{"formula": "Pm(0001) on top of Ba₃P₄(010)", "xc": "ML-r2SCAN+rVV10 with HSE06 band edges", "remark": "this method failed a lab check; 4f levels left out", "φ_Bn [eV]": 0.17}
{"formula": "Nb(110) on top of NdScO₃(100)", "xc": "ML-r2SCAN+rVV10 with HSE06 band edges", "remark": "this method failed a lab check; 4f levels left out", "φ_Bn [eV]": 1.61}